Compound, Symmetry, Functional, Remark, d ln μ/d ln V of the magnetic moment μ
monoclinic EuCsAsS3, P21/c, ML-r2SCAN+rVV10, -, 0.02
rhombohedral MoCaF6, R-3, ML-r2SCAN+U, -, 0.00
WCoNi2, I-4m2, ML-DFT-r2SCAN, -, 4.77
orthorhombic VTaO4, Cmmm, ML-DFT-r2SCAN, -, 0.27
tetragonal IrFeHfAl, P4mm, ML-DFT-r2SCAN, -, 7.85
triclinic Cs2NaMnC6Br6, P-1, ML-DFT-r2SCAN, -, 0.06
KVTe2, R-3m, ML-DFT-r2SCAN, -, 0.24
cubic ZnRhCoHf, F-43m, ML-DFT-r2SCAN, -, 4.28
tetragonal Co4MgB4, P42/n, ML-DFT-r2SCAN, -, 3.54
tetragonal Sc5Fe4V, P4/mmm, ML-DFT-r2SCAN, -, 1.17
tetragonal Pt9Ru12Al15Pr14, P4/mnc, ML-DFT-r2SCAN, 4f moments left out, 3.07
La4Ir11, P-3m1, ML-r2SCAN+rVV10, -, 6.35
tetragonal RuMnBaGe2, I-4m2, ML-DFT-r2SCAN, -, 0.54
tetragonal Ni6BaAs2, P4/mmm, ML-DFT-r2SCAN, -, 2.40
Ba8Cu, P-62m, ML-DFT-r2SCAN, -, 0.28
tetragonal MnCeGe3, I4mm, ML-DFT-r2SCAN, -, 1.51
monoclinic Fe3AlNbTaTe2As4, C2, ML-r2SCAN+rVV10, -, 0.99
K3Mo(PO4)2, P-3m1, ML-r2SCAN+U, -, 0.04
orthorhombic Ru3Sb, Cmcm, ML-DFT-r2SCAN, -, 4.80
trigonal Ni14PaScMg21Hf7, P3m1, ML-r2SCAN+rVV10, -, 2.41
monoclinic InNiRa3O6, C2/c, ML-r2SCAN+U, -, 0.91
hexagonal Ga2V6P, P-62m, ML-DFT-r2SCAN, -, 6.48
trigonal VMgSrF6, P-31c, ML-r2SCAN+U, -, 0.01
monoclinic Ni2Cu4ZrGeO10, C2/m, ML-r2SCAN+U, -, 0.12